GaAs/Al0.625Ga0.375As0.5P0.5 heterostructure (substrate: AlP(001)) / ML-HSE06+SOC (remark: this method failed a lab check) / CBO (Al0.625Ga0.375As0.5P0.5 relative to GaAs) -0.3 eV
LaYO3 (lanthanum yttrium oxide) (space group #5), oxygen vacancy defect (VO), growth conditions most conducive to defect formation / ML-r2SCAN with HSE06 band edges (remark: further charges may be stable) / formation energy for EF in the middle of the band gap -1.4 eV
Sn4InTi3Sb(0001) slab (space group #156) / ML-RPBE / RPBE adsorption energy of CO -0.4 eV
gallium-silicon-tellurium-selenium glass (45 at.% Ga, 11 at.% Si, 19 at.% Te and 25 at.% Se) / an ML model of a learned potential / density 4.6 g/cm3
ScGaSb2 (space group C2221), (131) surface / ML-RPBE / E_ads(N) from RPBE -0.1 eV
Bi(0001) on a bismite-type Bi2O3(−101) substrate / ML-r2SCAN+rVV10 with HSE06 band edges / n-type Schottky barrier height 1.7 eV
orthorhombic Mo2C(101) grown on t-ZrO2(001) / ML-r2SCAN+rVV10 (remark: this method failed a lab check) / W_sep 2.1 J/m^2
Re3NbV6 (space group #123) / ML-r2SCAN / bulk modulus 256 GPa
W9Pt4Mo18Ni2Nb6 (space group #11) / ML-r2SCAN / predicted energy gap 0.0 eV
Au2CaF12 (space group #115) / ML-r2SCAN+rVV10 / hole effective mass 5 m_0
BiGaO3/BaZr0.75Ti0.25O3 heterostructure (substrate: KTaO3(001)) / an ML model of a dielectric-dependent hybrid+SOC (remark: this method failed a lab check) / CBO (BaZr0.75Ti0.25O3 relative to BiGaO3) 0.3 eV
As8P8Pt5Rh5 (space group #2) / ML-r2SCAN+rVV10 / bulk modulus 174 GPa
RuFeTa2As2 (space group #6), carbon on the arsenic site (CAs) / ML-r2SCAN with HSE06 band edges (remark: further charges may be stable) / (0/−) CTL above the VBM 0.5 eV
TiBr2 (titanium dibromide) (space group #164) / ML-r2SCAN+U+rVV10 (remark: without LO-TO splitting) / highest-frequency Γ mode without LO–TO splitting 243 cm^-1
Si24.9Bi10.2O65 glass / ML-r2SCAN (remark: a learned potential made the glass) / static dielectric constant ε0 8
NiCaF6 (space group #166) / ML-r2SCAN / predicted energy gap 2.0 eV
GaVO4 (gallium vanadate) (space group #13), silicon on the vanadium site (Si_V) / ML-r2SCAN with HSE06 band edges (remark: further charges may be stable) / (0/−) CTL above the VBM 1.0 eV
RhCu4CdMg2 (space group #7), (Mg_Rh + Rh_Mg) defect complex, charge: 0 / ML-r2SCAN / total energy change on exchanging the positions of two nearby atoms 0.6 eV
Ti2Sr2BaO7(0 1 0) slab (space group #44), from the bulk band edges / ML-r2SCAN / ionization energy 5.1 eV
ML HfS2 supported on Os(0001) / ML-r2SCAN+rVV10 / unrelaxed work of adhesion 1.4 J/m^2
Zn2Sr2NaP35 (space group #43) / ML-r2SCAN / direction-averaged coefficient of linear thermal expansion (CLTE) at 300 K 13 ppm/K
Al3CoGePd10Au (space group #123) / ML-r2SCAN, quasi-harmonic to first order / r2SCAN-calculated average linear thermal expansivity at T = 300 K 12 ppm/K
La3CsCBr6 (space group #12) / ML-r2SCAN+rVV10 / hole effective mass 2.7 m_0
GaYO3 (space group #14) / ML-r2SCAN / hole effective mass 5 m_0